Machine-learning estimates, not calculations

hexagonal Zr5Ge3(0001) with a hexagonal Mo2GaC(0001) overlayer; ML-r2SCAN+rVV10; work of separation W_sep: 4.42 J m-2
tetragonal TiAl(110) with a rhombohedral Ni3S2(10-11) overlayer; ML-r2SCAN+rVV10; work of separation W_sep: 3.11 J m-2
monoclinic Nb2O5(100) with a hexagonal Re(10-11) overlayer; ML-r2SCAN+rVV10 (remark: this method failed a lab check: work of separation); work of separation W_sep: 2.1 J m-2
Pm-3m TmMg(100) on Fm-3m Au(111); ML-r2SCAN+rVV10; work of separation W_sep: 3.48 J m-2
Fm-3m Au(100) on P63/mmc Hf(0001); ML-r2SCAN+rVV10; work of separation W_sep: 4.4 J m-2
Pm-3m YbIn(110) on P63/mmc Pm(0001); ML-r2SCAN+rVV10; work of separation W_sep: 1.99 J m-2
β-NaN3(11-20) with a face-centered cubic Ag(100) overlayer; ML-r2SCAN+rVV10 (remark: this method failed a lab check: work of separation); work of separation W_sep: 0.45 J m-2
rhombohedral MoB2(10-14) with a tetragonal Sn(110) overlayer; ML-r2SCAN+rVV10; work of separation W_sep: 1.99 J m-2